Estimated by a model fitted to DFT

monoclinic ZrO2 (P21/c), As on Zr's site next to interstitial O; surrogate HSE; E_bind (As_Zr⁻ + O_i²⁻ ⇌ (As_Zr-O_i)³⁻, energy cost of separating the pair) 0.15 eV
baddeleyite-type HfO2, Li in an interstitial position neighboring an O monovacancy; ML-estimated HSE (remark: shallow levels aren't counted); ε(0/+) − E_v 4.76 eV
4H-SiC (P63mc), Be on Si's site next to In on C's site; surrogate HSE; E_bind (Be_Si⁻ + In_C⁰ ⇌ (Be_Si-In_C)⁻, energy cost of separating the pair) 2.7 eV
corundum (Al2O3), Si atom occupying an Al lattice site neighboring an I atom occupying an O lattice site; surrogate HSE; E_bind (I_O⁺ + Si_Al⁺ ⇌ (I_O-Si_Al)²⁺, energy cost of separating the pair) -0.2 eV
wurtzite GaN (P63mc), C on Ga's site next to interstitial Cu; ML-HSE (remark: shallow levels aren't counted); ε(2+/3+) − E_v 0.22 eV
HfZrO4 (Pc), La on Zr's site next to S on O's site, an ordered alloy; ML-HSE (remark: shallow levels aren't counted); ε(−/+) − E_v 2.32 eV
wurtzite AlN, Cr in an interstitial position neighboring a Ti atom occupying an Al lattice site; ML-predicted HSE; E_bind (Ti_Al⁰ + Cr_i⁺ ⇌ (Ti_Al-Cr_i)⁺, energy cost of separating the pair) 0.85 eV
alpha-quartz SiO2 (P3221), interstitial F next to interstitial Na; ML-predicted HSE (remark: shallow levels aren't counted); ε(2−/0) − E_v 7.52 eV